Values estimated by a neural network for known or invented materials.

ML-r2SCAN predicts that Ga3NiY2 (space group Cm) has a K/G of 1.6. ML-r²SCAN+U predicts that CoCdCaF6 (space group P-31c) has a K/G of 2.9. ML-r2SCAN gives Ni6La12Ge (space group Pmn2_1) a K/G of 3.6. ML-r2SCAN predicts that Hf6Ir7Ga16 (space group Fm-3m) has a K/G of 3.1. ML-r²SCAN+rVV10 gives In2CuNi2Ag2Hg4Te12 (space group Cm) a K/G of 3.9. ML-r2SCAN gives Zn6Ga2Sc (space group P6/mmm) a K/G of 2.5. ML-r2SCAN gives BiTiSe (space group Immm) a K/G of 1.9. ML-r2SCAN predicts that TbErSi2Sn2Pt4 (space group I4/mmm) has a K/G of 2.8. ML-r2SCAN gives V4Cr2Al3C3 (space group C2/c) a K/G of 1.20. ML-r2SCAN predicts that Ag6SrSb2 (space group P4/mmm) has a K/G of 4.2. ML-r2SCAN predicts that PtPd2Si3 (space group P6_3/mmc) has a K/G of 3.3. ML-r²SCAN+rVV10 predicts that CuY4S2Se (space group P2/m) has a K/G of 1.9. ML-r²SCAN+rVV10 gives SbW2MoS8 (space group Pmm2) a K/G of 1.5. ML-r2SCAN predicts that InNi3Ca3 (space group Cmcm) has a K/G of 2.2. ML-r2SCAN gives CoTi4 (space group R-3m) a K/G of 2.2. ML-r2SCAN gives GaPO4 (space group C2/m) a K/G of 1.9. ML-r2SCAN predicts that RhCo5Se (space group P4/mmm) has a K/G of 2.3. ML-r2SCAN predicts that HfPt2Eu (space group Fm-3m) has a K/G of 3.9. ML-r2SCAN predicts that Ga8SbAs7 (space group F-43m) has a K/G of 1.5. ML-r²SCAN+rVV10 predicts that Ti2SrSe3Bi4 (space group P-4m2) has a K/G of 2.5. ML-r²SCAN+U predicts that PtMg2Sb2O8 (space group P-1) has a K/G of 2.0. ML-r²SCAN+rVV10 gives LaRb3S3 (space group Pbcm) a K/G of 2.3. ML-r2SCAN gives Pt14Zn7V7Ti4Sc3 (space group I4/mmm) a K/G of 2.3. ML-r2SCAN gives Zn2CuNiY (space group P4/nmm) a K/G of 4.1. ML-r2SCAN predicts that GeAs2Rh9 (space group P4/mmm) has a K/G of 2.2. ML-r²SCAN+rVV10 gives Y3La4S8 (space group C2/m) a K/G of 1.8. ML-r2SCAN predicts that Ni6Mn5I (space group Immm) has a K/G of 2.0. ML-r2SCAN gives BAu2Ga6 (space group Immm) a K/G of 3.8. ML-r²SCAN+rVV10 gives CaSeS3 (space group R3m) a K/G of 2.0. ML-r2SCAN gives Ni15IrZn4 (space group P4/mmm) a K/G of 2.3. ML-r2SCAN gives Ba3CaGa12Ru4 (space group I4/mcm) a K/G of 1.9. ML-r2SCAN gives GaZr4Ba2Ge3 (space group P-4m2) a K/G of 1.9.